Estimates, from a fitted model

For each compound: ML-estimated volume per atom [Å^3]; ML-estimated melting point [K]
Ho21Cs6S34F is 26.5 1949
H9BO5Cl3N is 11.05 373
ReRbBr4 is 34.1 608
AgPTe2O6 is 14.29 908
Sn5Cr3H19 is 11.63 439
AsO6SrV is 12.94 1349
C7Br5 is 20.0 561
Cs2MgGe3O8 is 17.10 1360